Machine-learning estimates (not simulated directly)

ML-r2SCAN+rVV10 run on Sc(0001)/single-layer Bi2Se3 contact finished: unrelaxed work of separation = 5.70 J/m²
ML-r2SCAN+rVV10 run on monolayer MoTe2 on In(101) finished: unrelaxed work of separation = 0.45 J/m²
ML-r2SCAN+rVV10 run on Ni(111)/single-layer MoSSe (S side down) contact finished: unrelaxed work of separation = 1.48 J/m²
ML-r2SCAN+rVV10 run on Re(10-10)/single-layer ZrSe2 contact finished: unrelaxed work of separation = 1.93 J/m²
ML-r2SCAN+rVV10 run on Tl(0001)/single-layer MoS2 contact finished: unrelaxed work of separation = 0.50 J/m²
ML-r2SCAN+rVV10 run on IrO2(110)/single-layer ZrS2 contact finished: unrelaxed work of separation = 0.37 J/m²
ML-r2SCAN+rVV10 run on TiS2/single-layer PdSe2 contact finished: unrelaxed work of separation = 0.28 J/m²
ML-r2SCAN+rVV10 run on Ti3C2Cl2/single-layer HfS2 contact finished: unrelaxed work of separation = 0.24 J/m²
ML-r2SCAN+rVV10 run on NbN(100)/single-layer ZrSe2 contact finished: unrelaxed work of separation = 1.42 J/m²
ML-r2SCAN+rVV10 run on Nb2CS2/single-layer HfSe2 contact finished: unrelaxed work of separation = 0.28 J/m²
ML-r2SCAN+rVV10 run on ZrC(100)/single-layer MoSe2 contact finished: unrelaxed work of separation = 0.56 J/m²
ML-r2SCAN+rVV10 run on monolayer SnS on RhTe2 finished: unrelaxed work of separation = 0.40 J/m²
ML-r2SCAN+rVV10 run on monolayer BiOI on HfTe2 finished: unrelaxed work of separation = 0.21 J/m²
ML-r2SCAN+rVV10 run on Pb(111)/single-layer MoSSe (S side down) contact finished: unrelaxed work of separation = 0.46 J/m²
ML-r2SCAN+rVV10 run on Re(0001)/single-layer α-In2Se3 (tetrahedral In down) contact finished: unrelaxed work of separation = 3.04 J/m²
ML-r2SCAN+rVV10 run on TiTe2/single-layer SnSe contact finished: unrelaxed work of separation = 0.36 J/m²
ML-r2SCAN+rVV10 run on monolayer Sb2Te3 on As(0001) finished: unrelaxed work of separation = 0.29 J/m²
ML-r2SCAN+rVV10 run on monolayer GeSe on Pd(110) finished: unrelaxed work of separation = 3.49 J/m²
ML-r2SCAN+rVV10 run on monolayer MoTe2 on ZrTe2 finished: unrelaxed work of separation = 0.27 J/m²
ML-r2SCAN+rVV10 run on ZrTe2/single-layer ZrS2 contact finished: unrelaxed work of separation = 0.24 J/m²
ML-r2SCAN+rVV10 run on VN(100)/single-layer GaS contact finished: unrelaxed work of separation = 0.49 J/m²
ML-r2SCAN+rVV10 run on VN(100)/single-layer MoSe2 contact finished: unrelaxed work of separation = 0.61 J/m²
ML-r2SCAN+rVV10 run on monolayer PtSe2 on Zn(10-10) finished: unrelaxed work of separation = 0.50 J/m²
ML-r2SCAN+rVV10 run on Ti3C2Cl2/single-layer MoSi2N4 contact finished: unrelaxed work of separation = 0.29 J/m²